ML estimates for real and hypothetical materials (not simulated directly).

When GdAlTe3 [Pnma] is calculated with ML-r2SCAN, quasi-harmonic to first order, the mean linear thermal expansion coefficient at room temperature from r2SCAN is 13.5 10⁻⁶/K. When Rh3Pb/a-HfO2 is calculated with ML-r2SCAN (remark: a learned potential made the glass; this method failed a lab check), the effective work function is 4.44 eV. We ran ML-r2SCAN+rVV10 with HSE06 band edges on Au(001) on top of LaGaO3(120) (orthorhombic perovskite structure) and found that its n-type Schottky barrier height is 2.91 eV. We ran ML-r2SCAN on ZnO(0001) contacted by V3Sb and found that its specific interface energy γ_i is -0.89 J m-2.